{"compound": "a-Al0.54La0.25B0.21O0.782N0.479", "method": "ML-r2SCAN+rVV10", "remark": "a learned potential made the glass", "formation energy relative to the pure elements [eV per atom]": -2.49}
{"compound": "PbBi2S4 bilayer", "method": "ML-r2SCAN+rVV10", "remark": "this method failed a lab check", "energy per unit area required to separate the layers [J/m2]": 0.280}
{"compound": "Mo56Ti33Zr11 metallic glass (at.%)", "method": "ML-DFT (r2SCAN)", "remark": "a learned potential made the glass", "formation energy relative to the pure elements [eV per atom]": 0.16}
{"compound": "SbO3", "space_group": "Pca21, No. 29", "method": "ML-r2SCAN+rVV10", "predicted bandgap [eV]": 1.56}